Calculated results with some random noise added

polar orthorhombic HfO2, vacant O site next to a V_O vacancy; approximate HSE06; fixed-charge binding energy (q = -2): 0.15 eV
GeO2 [P3121], B(i) carrying total charge +3, α-quartz; approximate r2SCAN (remark: r2SCAN's barrier changed by +0.32 eV from the smaller supercell to the larger, so it may not be converged in the cell's size); long-range migration barrier (along [0 0 1]): 0.89 eV
AlAs, diffusing In interstitials, q = +3, zinc-blende; approximate r2SCAN; activation energy for migration (in all three dimensions): 2.19 eV
Hf0.5Zr0.5O2 in hafnia's polar orthorhombic form, with Hf and Zr in alternate (001) planes, Zr vacancy as a nearest neighbour of a vacancy left by a missing O atom; approximate HSE06 (remark: v_Zr can rearrange into a lower defect); binding energy when E_F lies at mid-gap: 3.05 eV
hexagonal La2O3, vacancy of O next to a vacancy of O; approximate HSE06; binding energy (positive if they attract) (v_O(0) + v_O(+1) → v_O–v_O(+1)): -0.27 eV
GaAs [F-43m], Mo migration by the interstitial mechanism, zinc-blende, charge +2, unpaired electrons: 2; approximate r2SCAN (remark: If the spin changes on the way, to 4 unpaired electrons, the barrier in r2SCAN could be as low as 1.17 eV; If the spin changes on the way, to 4 unpaired electrons, the barrier in HSE06 could be as low as 1.20 eV); migration enthalpy (in all three dimensions): 0.91 eV
wurtzite GaN, O_N-P_N complex; approximate HSE06; defect-pair binding energy for O_N(+1) + P_N(0) → O_N–P_N(+1): -0.03 eV
zircon, ZrSiO4, F on O's site next to a vacancy of O; approximate HSE06 (remark: the host may rearrange around F_O(-1)); energy released by the reaction F_O(-1) + v_O(0) → F_O–v_O(-1): 0.29 eV
α-Ge, Bi at a Ge site paired with an In atom occupying a Ge site; approximate HSE06; neutral-state association energy: 0.47 eV
YF3 [Pnma], Pd migration by the interstitial mechanism, orthorhombic, charge +2, unpaired electrons: 2; approximate HSE06 (remark: If the spin changes on the way, to 0 unpaired electrons, the barrier in HSE06 could be as low as 1.63 eV); migration barrier (along [0 1 0]): 1.79 eV
silicon, single B atom replacing Si with the Ni interstitial as its nearest neighbour; approximate HSE06; 0/-1 level, VBM-referenced: 0.15 eV
wurtzite AlN [P63mc], B_Al-Si_Al complex; approximate HSE06; +1/0 level below the conduction band minimum: 0.75 eV
In2O3, diffusing W interstitials in the +6 charge state, bixbyite; approximate r2SCAN (remark: r2SCAN's barrier changed by -1.14 eV from the smaller supercell to the larger, so it may not be converged in the cell's size; In r2SCAN a form with the displaced host atom further from the guest, or the host further rearranged, lies up to 1.2 eV below the lowest compact form); kinetic barrier to long-range diffusion (in all three dimensions): 1.79 eV
α-Al2O3, N substituting for O as a nearest neighbour of a vacant O site; approximate HSE06; transition level above valence band (+3/+2): 1.9 eV
bulk 2H-MoS2, vacancy of Mo next to interstitial H; approximate HSE06; binding energy for v_Mo(-2) + H_i(0) → v_Mo–H_i(-2): 1.83 eV
bulk 2H-WS2, Cl_S-V_W pair; approximate HSE06 (remark: Cl_S–v_W(-3) may not be converged; at or just beyond a band edge in HSE06); ε(-2/-3) above the valence band maximum: 1.88 eV
wurtzite ZnO [P63mc], extra, interstitial hydrogen atom beside a zinc vacancy; approximate HSE06; 0/-1 ionization level above the VBM: 0.63 eV
Ta [Im-3m], interstitially diffusing B, bcc; approximate r2SCAN; rate-limiting migration barrier (in all three dimensions): 0.88 eV
quartz (SiO2) [P3221], H at an interstitial site adjacent to an interstitial H atom; approximate HSE06 (remark: the host may rearrange around H_i–H_i(-2)); complex binding energy for total charge -2: -0.74 eV
monoclinic Ga2O3, C_O substitution next to a Ge atom occupying a Ga site; approximate HSE06; binding energy for all-neutral constituents: 1.49 eV
4H-SiC [P63mc], S at a C site beside O substituting for C; approximate HSE06; charge-conserving binding energy for O_C(0) + S_C(+1) → O_C–S_C(+1): 0.82 eV
monoclinic ZrO2 [P21/c], one Si atom in place of a host Zr atom and Ti on the Zr sublattice on neighbouring sites; approximate HSE06; binding energy of the pair in charge state 0: 0.24 eV
Al, F atom at an interstitial site, fcc; approximate r2SCAN; migration enthalpy (in all three dimensions): 0.46 eV
orthorhombic Si2N2O, N vacancy with F substituting for O as its nearest neighbour; approximate HSE06 (remark: F_O–v_N(+4) may not be converged; F_O–v_N can rearrange into a lower defect; at or just beyond a band edge in HSE06); +4/+2 thermodynamic level below the CBM: 6.8 eV